ML estimates for known or invented materials (not first-principles results)

When amorphous Ge$_{14}$In$_{29}$Sb$_{10}$Se$_{47}$ is calculated with ML-DFT-r2SCAN (remark: a learned potential made the glass), the static relative permittivity ε$_{r}$ is 26.5.